At the ML-DFT-r2SCAN level, Sr2CrSi8IrW10 (Pmma) shows a compression modulus of 152 GPa. At the ML-DFT-r2SCAN level, HfNbGaC (P-3m1) shows an electrical resistivity at 300 K of 28.9 uOhm cm. According to ML-r2SCAN+rVV10, the LaBr<sub>2</sub> homobilayer (remark: this method failed a lab check) has an ideal work of separation of 0.201 J m-2. According to ML-DFT-r2SCAN, the (010) surface of Al<sub>2</sub>GaZn<sub>4</sub>Au<sub>3</sub>Sc<sub>10</sub>As<sub>10</sub> (C222) has a surface energy σ of 0.87 J m-2. At the ML-DFT-r2SCAN level, CsCl-type MgTb shows a compression modulus of 44.0 GPa. At the ML-r2SCAN+rVV10 level, KNbO<sub>3</sub>(010) [Amm2] covered by Gd<sub>2</sub>Ti<sub>2</sub>O<sub>7</sub>(100) [Fd-3m] (remark: this method failed a lab check) shows a work of separation W<sub>sep</sub> of 1.60 J m-2. At the ML-DFT-r2SCAN level, the (100) surface of MoScN<sub>3</sub> (Pna2<sub>1</sub>) shows a surface energy σ of 1.37 J m-2. At the ML-r2SCAN+rVV10 level, non-crystalline Si-N-C (37 at.% N and 24 at.% C, balance Si, 2.756 g/cc) (remark: a learned potential made the glass) shows a ΔE<sub>f</sub> of -0.47 eV/atom.